Predictions of a model fitted to DFT for known or invented materials:

With ML-r2SCAN shifted to the HSE06 gap, we obtain for LiPuS₂ [P2₁/c, No. 14] an efficiency of an ideal solar cell 0.5 μm thick by direct absorption of 18.9 %.

Calculations on the interface of MgSe₀.₄₃₇₅S₀.₅₆₂₅ with GaSb₀.₇₅As₀.₂₅ on Zn₀.₂₅Cd₀.₇₅Se(001) with ML-HSE06+SOC yield an estimated second layer's gap of 0.578 eV.